Machine-learning estimates, not calculations

Within ML-predicted HSE06 hybrid DFT, the $\mathrm{K_{i}}$-$\mathrm{As_{O}}$ associate in monoclinic zirconia [#14] (remark: shallow levels aren't counted) is found to have a transition level above valence band (+6/+4) of 1.68 eV.
Within ML-predicted r2SCAN meta-GGA, manganese interstitial migration in hafnium silicate (HfSiO$_4$) [#141] (zircon-type, triply positive) is found to have a migration barrier of 0.65 eV.
Within estimated HSE06 hybrid DFT, Zn on Si's site next to interstitial Co in ZrSiO4 [I41/amd] (remark: shallow levels aren't counted) is found to have a transition level above valence band (0/-1) of 3.87 eV.
The $\mathrm{Cu_{i}}$-$\mathrm{Be_{C}}$ associate in carbon (C) [#227] was studied in surrogate HSE06 hybrid DFT (remark: shallow levels aren't counted), where its transition level above valence band (0/-1) equals 1.53 eV.